Estimated by a model fitted to DFT

According to estimated HSE06, Fe on Al's site next to a vacancy of N in wurtzite AlN (P63mc) has a charge-conserving binding energy for Fe_Al(-1) + v_N(+1) → Fe_Al–v_N(0) of 1.77 eV. At the estimated HSE06 level, the Cl_i-H_i complex in MgO (Fm-3m) (remark: shallow levels aren't counted) shows a +1/0 level relative to the VBM of 3.46 eV. According to ML-predicted HSE06, vanadium (V, which isn't a vacancy) on C's site next to interstitial C in 4H-SiC (P63mc) (remark: shallow levels aren't counted) has a (+/2+) defect level above the top of the valence band of 1.05 eV. At the ML-HSE06 level, an O interstitial beside C substituting for O in α-Al2O3 shows a fixed-charge binding energy (q = +1) of 3.76 eV. According to ML-estimated HSE06, Al at a site normally held by Si next to the Ta-on-Si substitution in β-Si3N4 has a E_B (neutral) of 3.88 eV. According to ML-HSE06, S occupying one O site adjacent to Y at a site normally held by Ga in β-Ga2O3 (remark: shallow levels aren't counted) has a transition level above valence band (+2/0) of 1.71 eV. At the estimated r2SCAN level, diffusing Ge interstitials in the +2 charge state in AlAs (F-43m) (zinc-blende) shows a migration barrier of 1.23 eV. At the ML-HSE06 level, a fluorine atom occupying an arsenic site next to a N_As substitution in cubic GaAs shows a fixed-charge binding energy for F_As(+2) + N_As(0) → F_As–N_As(+2) of 0.31 eV. According to ML-HSE06, Al at a site normally held by W with a single O interstitial as its nearest neighbour in 2H-WSe2 (P63/mmc) has a fixed-charge binding energy for Al_W(-2) + O_i(0) → Al_W–O_i(-2) of 0.4 eV. At the estimated HSE06 level, a single Cl atom replacing P with the Ga monovacancy as its nearest neighbour in zinc-blende GaP (remark: shallow levels aren't counted) shows a ε(0/-1) referenced to the valence band edge of 0.49 eV. According to ML-estimated HSE06, a complex of a single O vacancy and Re on the Hf sublattice at nearest-neighbour separation in monoclinic HfO2 (remark: shallow levels aren't counted) has a (+2/+1) level measured from the valence band maximum of 3.35 eV. According to surrogate r2SCAN, Y-site Ba with an adjacent Y vacancy with charge -4 in rhombohedral YOF has a diffusion barrier of 2.98 eV. At the ML-estimated HSE06 level, N migration by the vacancy mechanism in YF3 (Pnma) (orthorhombic, on F's site, paired with a vacancy of F, charge -1) shows a rate-limiting migration barrier of 0.86 eV. At the ML-predicted r2SCAN level, vacancy-mediated Sn_Si (V_Si partner) in TiSi2 (Fddd) (C54) shows an energy barrier for diffusion (excluding formation) of 1.1 eV. According to estimated HSE06, a complex of Ge on the Zr site and a Li_i interstitial in monoclinic ZrO2 (P21/c) has a binding energy (positive if they attract) (Fermi level at the conduction band's bottom) of 0.61 eV. According to surrogate HSE06, a nearest-neighbor pair of substitutional S on the O sublattice and C on the Zn site in B4 ZnO has a binding energy for C_Zn(+2) + S_O(0) → C_Zn–S_O(+2) of 0.81 eV.